However they are worded, all statements below give machine-learned estimates of the named method's results, not calculations or measurements. Some random noise has been added.

The estimated r2SCAN result for the interfacial work of separation of ZrO₂(111) (baddeleyite structure) coated with In(101), with an amount of aluminum equivalent to 0.81 ML at the boundary (remark: not checked against measurements) is 0.9 J/m2.
The estimated r2SCAN number for the relaxed work of separation of an overlayer of In(101) on VC(110) (rock salt type) with boron at a coverage of 1/4 ML at the buried interface (remark: not checked against measurements) is 1.46 J/m2.
System: the Cr(110)/VSi-terminated V₃Si(001) (A15 type) junction incorporating 0.42 ML of sulfur (remark: not checked against measurements); functional: estimated r2SCAN; work of separation (relaxed separated slabs minus the joined interface, per unit area, with the impurity on its preferred side): about 3.0 J/m2.
Within the estimated r2SCAN approximation, the relaxed work of separation for ZnO(101̄0) (wurtzite type) covered first with 0.45 ML of oxygen and then with Pd(001) (remark: not checked against measurements) takes the value 0.7 J/m2.
For the interfacial work of separation for the interface between Pt(111) and PbF₂(111) (fluorite type) containing 8.3 atoms of chlorine per square nanometre (remark: not checked against measurements), the estimated r2SCAN value is 0.0 J/m2.
In the case of Ni(111) on Si₃N₄(0001) (β-silicon nitride structure) with 8.0 atoms/nm² of chlorine between them (remark: this method failed its lab check), the relaxed separation energy per unit area from estimated r2SCAN+rVV10 is 0.5 J/m2.
Our estimated r2SCAN estimate of the relaxed interfacial work of separation for Cr(110) in contact with Si₂N₂O(010) (sinoite type) across an interface containing chromium at 0.21 monolayer coverage (remark: not checked against measurements) is about 2.96 J/m2.
In this work, the relaxed separation work (lower of the values for leaving the impurity on the film or on the substrate) for the Pb(111)/AlPO₄(101̄2) (berlinite type) interface with 7.4 atoms of oxygen per square nanometre (remark: this method failed a lab check: a work of adhesion's change between two substrates) at the estimated r2SCAN+rVV10 level is about 0.6 J/m2.
Estimated r2SCAN+rVV10 puts the relaxed film-substrate work of separation for the La(111)/TaC(110) (rock salt type) junction incorporating 3/4 ML of silicon (remark: this method has passed no lab check, and failed one on pairs that react) at about 3.47 J/m2.
For reference, the estimated r2SCAN+rVV10 film-substrate work of separation (including relaxation, with the impurity remaining on the surface where it is more stable) for the interface between Sn(100) and Si₃N₄(0001) (β-silicon nitride structure) containing 10.7 sulfur atoms per square nanometre (remark: this method failed its lab check) is 1.12 J/m2.
As for the CuZn(110)/CoSi(110) (FeSi type) boundary decorated with sulfur at a dose of 9.2e14 cm^-2 (remark: this method has passed no lab check, and failed one on pairs that react), the relaxed work of separation with estimated r2SCAN+rVV10 comes out at 1.49 J/m2.
Estimated r2SCAN film-substrate work of separation (including relaxation, with the impurity remaining on the surface where it is more stable) for the La(111)/HfC(001) (rock salt type) interface after the addition of oxygen at an areal density of 12.8 nm^-2 (remark: not checked against measurements): 0.7 J/m2.
With the estimated r2SCAN functional, the relaxed work of separation for the Nb(110)-on-LiYF₄(101) (scheelite type) interface carrying magnesium at a coverage of 1.00 ML (remark: not checked against measurements) works out to 0.34 J/m2.
The estimated r2SCAN result for the work of separation (relaxed separated slabs minus the joined interface, per unit area, with the impurity on its preferred side) of an interface holding a sheet density of 1.9e14 sulfur atoms per cm² between CuPd(110) and GeO₂(110) (rutile structure) (remark: not checked against measurements) is 0.59 J/m2.
In estimated r2SCAN+rVV10, the work of adhesion (energy per area to part the interface into relaxed surfaces, leaving the impurity where the energy is lower) associated with Sb(0001) on MoO₂(010) (tugarinovite type) with 2.8e14 atoms/cm² of fluorine between them (remark: this method has passed no lab check, and failed one on pairs that react) is about 0.2 J/m2.
